# Learned estimates of DFT results (not simulated directly)

## Ni (nickel) in P6₃/mmc, #194, dilute Au impurity
ML-r2SCAN results
heat of solution from its element: 0.80 eV

## Ti in Im-3m, dilute In solute
ML-r2SCAN results
heat of solution from its element: -0.79 eV

## Mo in Im-3m, dilute Ga solute
ML-r2SCAN results
heat of solution from its element: -0.22 eV

## Si (elemental silicon) in I4₁/amd, #141, dilute Ga impurity
ML-r2SCAN results
heat of solution from its element: 0.39 eV